Estimated by a model fitted to DFT

[ML-DFT-HSE06] monoclinic HfO2 (space group P21/c), Nb on Hf's site next to interstitial Cr (remark: shallow levels aren't counted): trap level Et − Ev (2+/+) = 3.21 eV
[ML-predicted DFT-HSE06] diamond cubic elemental silicon (space group No. 227), antimony-cobalt pair (Sb(Si)–Coᵢ) (remark: shallow levels aren't counted): trap level Et − Ev (2+/+) = 0.74 eV
[ML-DFT-HSE06] monoclinic gallia, cadmium-lithium pair (Cd(Ga)–Li(Ga)) (remark: shallow levels aren't counted): trap level Et − Ev (-/2-) = 1.91 eV
[ML-predicted DFT-HSE06] 4H-carborundum (space group No. 186), phosphorus-tellurium pair (P(Si)–Te(Si)) (remark: shallow levels aren't counted): trap level Et − Ev (3+/2+) = 1.7 eV
[ML-predicted DFT-HSE06] monoclinic ZrO2 (space group P21/c), C on O's site next to interstitial Cu (remark: shallow levels aren't counted): trap level Et − Ev (7+/5+) = 2.27 eV
[ML-estimated DFT-HSE06] HfZrO₄ (hafnium zirconate) (space group No. 7), germanium-strontium pair (Ge(Hf)–Sr(Hf)), ordered alloy structure (remark: shallow levels aren't counted): trap level Et − Ev (0/2-) = 1.49 eV
[ML-predicted DFT-HSE06] θ-Al2O3 (space group C2/m), Cu on Al's site next to Hf on Al's site (remark: shallow levels aren't counted): trap level Et − Ev (-/2-) = 6.52 eV
[ML-DFT-HSE06] h-BN (space group P63/mmc), Li on B's site next to Re on B's site (remark: shallow levels aren't counted): trap level Et − Ev (-/2-) = 4.81 eV
[ML-estimated DFT-HSE06] ceria (CeO2) (space group Fm-3m), Mn on Ce's site next to interstitial N (remark: shallow levels aren't counted): trap level Et − Ev (-/2-) = 2.51 eV
[ML-predicted DFT-HSE06] quartz (silicon dioxide) (space group No. 154), tellurium-fluorine pair (Te(O)–Fᵢ) (remark: shallow levels aren't counted): trap level Et − Ev (2+/+) = 0.52 eV
[ML-DFT-HSE06] zinc-blende SiGe, aluminum-manganese pair (Al(Si)–Mnᵢ), ordered alloy structure (remark: shallow levels aren't counted): trap level Et − Ev (+/0) = 0.57 eV
[ML-predicted DFT-HSE06] wurtzite gallium(III) nitride, beryllium-rhenium pair (Be(Ga)–Re(Ga)) (remark: shallow levels aren't counted): trap level Et − Ev (2+/+) = 1.12 eV
[ML-DFT-HSE06] A-type lanthanum(III) oxide, carbon-fluorine pair (C(La)–F(O)) (remark: shallow levels aren't counted): trap level Et − Ev (2+/2-) = 3.91 eV
[surrogate DFT-HSE06] zinc-blende GaAs (space group F-43m), I on As's site next to N on As's site (remark: shallow levels aren't counted): trap level Et − Ev (2+/0) = 1.16 eV
[surrogate DFT-HSE06] rutile germanium oxide (space group No. 136), carbon-indium pair (C(O)–In(Ge)) (remark: shallow levels aren't counted): trap level Et − Ev (-/2-) = 2.96 eV
[ML-DFT-HSE06] β-Si3N4 (space group P63/m), Ga on Si's site next to a vacancy of N (remark: shallow levels aren't counted): trap level Et − Ev (0/-) = 3.62 eV